Estimated by a model fitted to DFT

Calculations on Na on Sr's site next to W on Sr's site in tetragonal SrTiO3 with ML-predicted HSE06 (remark: shallow levels aren't counted) yield a transition level below conduction band (+3/+2) of 1.5 eV.

With ML-HSE06, we obtain for Ga on Mo's site next to interstitial Ni in 2H-MoS2 [P63/mmc] (remark: shallow levels aren't counted) a CBM-referenced depth of ε(0/-1) of 1.33 eV.

With ML-estimated HSE06, we obtain for the nearest-neighbour pair of a single Mo atom replacing Zn and one Fe atom in an interstitial position in wurtzite ZnO [P63mc] (remark: shallow levels aren't counted) a transition level below conduction band (+3/+2) of 1.6 eV.

With estimated HSE06, we obtain for the B_N-Cd_B complex in h-BN [P63/mmc] (remark: shallow levels aren't counted) a transition level below conduction band (+2/+1) of 4.43 eV.

With ML-estimated HSE06, we obtain for the first-neighbour pair formed by substitutional Ca on the W site and an extra Cl atom between lattice sites in bulk 2H-WSe2 (remark: shallow levels aren't counted) an energy of the -1/-2 transition below the conduction band bottom of 0.36 eV.

With estimated HSE06, we obtain for the C_O-Cu_Ga pair in monoclinic Ga2O3 (remark: shallow levels aren't counted) a charge transition level (-1/-2) below the conduction band minimum of 0.51 eV.

Calculations on In on the Zr site paired with a N_i interstitial in baddeleyite (ZrO2) with ML-HSE06 (remark: shallow levels aren't counted) yield a transition level below conduction band (+1/0) of 2.92 eV.

Calculations on Se on Sb's site next to Te on Sb's site in zinc-blende GaSb [F-43m] with estimated HSE06 (remark: shallow levels aren't counted) yield a +2/0 transition level relative to the CBM (downward) of 0.11 eV.

With ML-HSE06, we obtain for Ca in place of one Zn atom paired with Mg on the Zn site in crystalline InGaZnO4, with Ga and Zn ordered in rows (remark: shallow levels aren't counted) an energy of the +1/0 transition below the conduction band bottom of 2.91 eV.

With ML-predicted HSE06, we obtain for the Be_Ge-V_Ge complex in germanium (remark: shallow levels aren't counted) a -1/-2 transition level relative to the CBM (downward) of 0.44 eV.